Calculated results with some random noise added

We ran approximate HSE06 on the V_Al-V_O complex in rhombohedral LaAlO3 and found that its complex binding energy for total charge -1 is 2.54 eV.

When O on C's site next to P on C's site in cubic diamond (C) is calculated with approximate HSE06, the charge-neutral pair binding energy is 3.82 eV.

When one La atom in place of a host Zr atom adjacent to one Ti atom in place of a host Hf atom in HfZrO4 in Pc (an ordered alloy) is calculated with approximate HSE06 (remark: the host may rearrange around La_Zr–Ti_Hf(+1)), the binding energy associated with La_Zr(0) + Ti_Hf(+1) → La_Zr–Ti_Hf(+1) is 0.17 eV.

When the As_Ge-V_Ge pair in rutile GeO2 is calculated with approximate HSE06 (remark: As_Ge–v_Ge(+1) can rearrange into a lower defect; the host may rearrange around As_Ge–v_Ge(+1); As_Ge–v_Ge can rearrange into a lower defect; v_Ge(0) can rearrange into a lower defect; the host may rearrange around v_Ge(0); v_Ge can rearrange into a lower defect), the fixed-charge binding energy (q = +1) is 0.47 eV.

When N at an O site paired with a missing O atom in crystalline InGaZnO4, with Ga and Zn ordered in rows is calculated with approximate HSE06, the binding energy (positive if they attract) (N_O(-1) + v_O(0) → N_O–v_O(-1)) is 0.34 eV.

When N on the O sublattice with La substituting for Hf as its nearest neighbour in monoclinic HfO2 is calculated with approximate HSE06, the charge-conserving binding energy for La_Hf(-1) + N_O(-1) → La_Hf–N_O(-2) is -0.32 eV.

When N substituting for O next to N in place of one O atom in zircon-type ZrSiO4 is calculated with approximate HSE06, the charge-neutral pair binding energy is 1.14 eV.

When the first-neighbour pair formed by La at a site normally held by Al and a single Ti atom replacing Al in α-Al2O3 is calculated with approximate HSE06, the binding energy of the pair in charge state +1 is 0.32 eV.

We ran approximate HSE06 on P substituting for Si paired with the Si vacancy in β-Si3N4 (remark: the host may rearrange around P_Si–v_Si(-2); P_Si–v_Si can rearrange into a lower defect; v_Si can rearrange into a lower defect) and found that its complex binding energy for total charge -2 is 1.76 eV.

We ran approximate HSE06 on C on N's site next to P on N's site in wurtzite GaN (remark: the host may rearrange around C_N(+3)) and found that its complex binding energy for total charge +3 is 2.16 eV.

We ran approximate HSE06 on one Cl atom in place of a host O atom immediately neighbouring Sc occupying one Zr site in monoclinic ZrO2 and found that its pair binding energy for a Fermi level at the conduction band's bottom is 0.32 eV.

We ran approximate HSE06 on nitrogen in place of one oxygen atom beside a Ge_Y substitution in cubic Y2O3 and found that its binding energy in the neutral charge state is 2.73 eV.

We ran approximate HSE06 on the Na_Zn-Si_Zn pair in wurtzite ZnO (remark: a level of Na_Zn may be missing) and found that its Fermi-level-dependent binding energy at the valence band's top is 1.02 eV.

We ran approximate HSE06 on a complex of Ca at an Al site and a Hf atom occupying an Al site in 2H-AlN and found that its binding energy in the neutral charge state is 4.99 eV.

When the C monovacancy with Mg substituting for Si as its nearest neighbour in 4H-SiC is calculated with approximate HSE06, the binding energy associated with Mg_Si(-2) + v_C(+2) → Mg_Si–v_C(0) is 3.11 eV.

We ran approximate HSE06 on a nearest-neighbor pair of O at a N site and C replacing a N atom in cubic BN and found that its binding energy (positive if they attract) (C_N(-1) + O_N(+1) → C_N–O_N(0)) is 0.91 eV.